Rough figures, taken from calculations and perturbed at random

BeO (P63mc), F migration by the interstitial mechanism, wurtzite, charge -1 by approximate r²SCAN → ΔEm for migration in the (0 0 1) plane 0.46 eV
zircon-type hafnium silicate, substitutional F impurity at the O site paired with a Si-site vacancy (F_{O}–V_{Si}) by approximate HSE (remark: F_O–v_Si can rearrange into a lower defect; v_Si(-4) may not be converged; v_Si can rearrange into a lower defect) → Eb (energy cost of separating the pair) for F_{O} (q = +1) + V_{Si} (q = -4) → (F_{O}–V_{Si}) (q = -3) 3.73 eV
cubic scandium oxide, substitutional Al impurity at the Sc site paired with a substitutional F impurity at the O site (Al_{Sc}–F_{O}) by approximate HSE → charge-state transition level (0/−1) referenced to the VBM 5.66 eV
α-germanium, substitutional Sb paired with the H interstitial (Sb_{Ge}–H_{i}) by approximate HSE → Eb (energy cost of separating the pair) for Sb_{Ge} (q = +1) + H_{i} (q = -1) → (Sb_{Ge}–H_{i}) (q = 0) 1.09 eV
2H-molybdenum disulfide (P6_3/mmc, hexagonal), substitutional Cl impurity at the S site paired with a S-site vacancy (Cl_{S}–V_{S}) by approximate HSE → charge-state transition level (0/−1) referenced to the VBM 0.3 eV
HZO (Pc, monoclinic), substitutional La impurity at the Zr site paired with a substitutional W impurity at the Hf site (La_{Zr}–W_{Hf}), chemically ordered alloy by approximate HSE → Eb (energy cost of separating the pair) for La_{Zr} (q = 0) + W_{Hf} (q = +2) → (La_{Zr}–W_{Hf}) (q = +2) 0.31 eV
α-Al2O3 (R-3c), C on O's site next to Zr on Al's site by approximate HSE (remark: C_O–Zr_Al(+7) has rearranged away from the named sites; C_O–Zr_Al(+7) may not be converged; C_O–Zr_Al(+5) may not be converged; the host may rearrange around C_O–Zr_Al(+5); the host may rearrange around C_O–Zr_Al(+7)) → charge-state transition level (+7/+5) under the CBM 7.16 eV
4H-silicon carbide, He diffusing interstitially, neutral by approximate r²SCAN → ΔEm for migration in the (0 0 1) plane 2.36 eV